Surrogate-model predictions for real and hypothetical materials (not calculations):

formula  space group  theory  C13 [GPa]
Ac2 Co4 Fe5 Ga3 Rh1 Zn1  #2  ML-r²SCAN  65
As1 Cd2 P2 Sb1  #6  ML-r2SCAN+rVV10  41
Cr1 Ir1 Te4  #8  ML-r²SCAN  30
Mo1 O6 Sb1 Sr1  #15  ML-r2SCAN+U  50
Cu2 Ti2 Zn1  #139  ML-r²SCAN  115
C16H14CoN4O2S2  P-1  ML-r2SCAN+rVV10  11
F6 Hg2 Ir1  #12  ML-r2SCAN+rVV10  24
Ta10Nb3  P-1  ML-r²SCAN  156
C20H18P4  P-1  ML-r2SCAN+rVV10  8
Ag1 Cd1 La1 O3  #11  ML-r²SCAN  67
Au2 Cu1 Zn3  #65  ML-r²SCAN  133
Ca1 Cl1 Cu1 O4 P1  #19  ML-r²SCAN  49
Al1 Ir6 V1  #187  ML-r²SCAN  191
Bi1 In3 Te2  #164  ML-r2SCAN+rVV10  35
Ir2 S3 Tl1  #164  ML-r²SCAN  24
MgNiIrSn  I-4m2  ML-r²SCAN  139
Lu1 O9 Ra3 Ru2  #194  ML-r²SCAN  81
ZrPtO3  C2/m  ML-r²SCAN  134
Pa1 S1 Sb1  #5  ML-r²SCAN  54
Au2 Cu1 Ni3 Sc2  #156  ML-r²SCAN  99
Ag9 Ba1 Pt13 S3 Si2  #12  ML-r²SCAN  105
Cr5 Fr1 Se8  #12  ML-r²SCAN  29
Ga4 N3 Pt1 Sr2  #115  ML-r²SCAN  69
La1 Mg11 Pt1  #12  ML-r²SCAN  28
Ag1 In5 Zr4  #123  ML-r²SCAN  76
Ba1 C2 Ca1 O6  #148  ML-r2SCAN+U  47
P2 Te6 Ti1  #146  ML-r2SCAN+rVV10  7
Ag1 Sc6 Sn2  #189  ML-r²SCAN  58
Co1 La1 Pt2  #166  ML-r²SCAN  91
Cu2 Th7 Y3  #166  ML-r²SCAN  39
Cr1 Ga1 Ir1 O6  #102  ML-r2SCAN+U  163
Ni9GaSi2  P4/mmm  ML-r²SCAN  178